Surrogate-model predictions

Within ML-HSE06, a complex of substitutional Mg on the Si sublattice and Re in place of one Si atom in orthorhombic Si2N2O (remark: shallow levels aren't counted) is found to have a depth of the +2/+1 level below the CBM of 6.05 eV.
Within ML-estimated HSE06, the P_Zr-Ta_Zr complex in monoclinic ZrO2 (remark: shallow levels aren't counted) is found to have a 0/-2 level below the conduction band minimum of 0.47 eV.
A vacancy on the O site beside Sc at a Ti site in rutile (TiO2) was studied in ML-predicted HSE06 (remark: shallow levels aren't counted), where its +2/+1 transition level relative to the CBM (downward) equals 3.07 eV.
Within surrogate HSE06, Ni substituting for Ga immediately neighbouring the C-on-N substitution in alpha-GaN (remark: shallow levels aren't counted) is found to have a ε(+4/+2) measured down from the conduction band edge of 2.86 eV.
Within surrogate HSE06, the Zr_Al substitutional defect directly beside the Ba_Al substitutional defect in wurtzite AlN (P63mc) (remark: shallow levels aren't counted) is found to have a depth of the +1/0 level below the CBM of 4.45 eV.
Within ML-estimated HSE06, C at a site normally held by N directly beside a single Sn atom replacing Si in β-Si3N4 (remark: shallow levels aren't counted) is found to have a +1/0 thermodynamic level below the CBM of 4.49 eV.
Within ML-estimated HSE06, the Mn_i defect paired with Na at an interstitial site at nearest-neighbour distance in InGaZnO4 (P2/m) (an ordered alloy) (remark: shallow levels aren't counted) is found to have a transition level below conduction band (+2/+1) of 0.58 eV.
An Al atom occupying a Ce site paired with a Co_i interstitial in fluorite CeO2 was studied in surrogate HSE06 (remark: shallow levels aren't counted), where its E_C − ε(0/-1) equals 0.29 eV.
Within surrogate HSE06, the 1NN complex of the S_O substitutional defect with the Cu_i defect in α-Al2O3 (R-3c) (remark: shallow levels aren't counted) is found to have a +5/+4 transition level relative to the CBM (downward) of 7.81 eV.
One S atom in place of a host O atom next to one C atom in place of a host Hf atom in monoclinic HfO2 was studied in estimated HSE06 (remark: shallow levels aren't counted), where its transition level below conduction band (+8/+6) equals 5.39 eV.
As on the In sublattice next to O at an interstitial site in cubic In2O3 was studied in estimated HSE06 (remark: shallow levels aren't counted), where its depth of the +2/0 level below the CBM equals 0.96 eV.
The nearest-neighbour pair of S occupying one O site and the N_O substitutional defect in quartz-type GeO2 was studied in ML-predicted HSE06 (remark: shallow levels aren't counted), where its transition level below conduction band (0/-1) equals 1.91 eV.